According to ML-r²SCAN, the Ge2 Mn1 Se4 (100) surface [#82] (from the bulk band edges) has a valence band maximum below the vacuum level of 5.67 eV. At the ML-r²SCAN level, the (0001) surface of Sr14O8Ge3 [R-3] (from the bulk band edges) shows a valence band maximum below the vacuum level of 3.17 eV. At the ML-HSE level, the C1 O5 Y2 (401) surface [#63] (from the bulk band edges) shows a valence band maximum below the vacuum level of 7.33 eV. At the ML-r²SCAN level, the (10-17) surface of AgNbO3 [R-3] (from the bulk band edges) shows a valence band maximum below the vacuum level of 6.54 eV. At the ML-r²SCAN level, the (101) surface of Ag2MgSnSe4 [I-4] (from the bulk band edges) shows a valence band maximum below the vacuum level of 5.86 eV. At the ML-HSE level, the Br4 F21 S1 Sb9 (201) surface [#51] (from the bulk band edges) shows a valence band maximum below the vacuum level of 6.98 eV. At the ML-r2SCAN+rVV10 level, the Se2 Si1 (110) surface [#122] (from the bulk band edges) shows a valence band maximum below the vacuum level of 6.89 eV. According to ML-r2SCAN+rVV10, the C2H3RbS3 (001) surface [#14] (from the bulk band edges) has a valence band maximum below the vacuum level of 5.19 eV. At the ML-r2SCAN+U level, the tetragonal spinel Mn2FeO4 (210) surface (from the bulk band edges) shows a valence band maximum below the vacuum level of 4.74 eV. According to ML-HSE, the Mg1 P4 Si2 Zn1 (110) surface [#82] (from the bulk band edges) has a valence band maximum below the vacuum level of 5.91 eV. According to ML-r²SCAN, the Cr1 O5 Sc2 (010) surface [#36] (from the bulk band edges) has a valence band maximum below the vacuum level of 6.41 eV. At the ML-r2SCAN+rVV10 level, the S1 Sr1 (100) surface [#19] (from the bulk band edges) shows a valence band maximum below the vacuum level of 4.84 eV.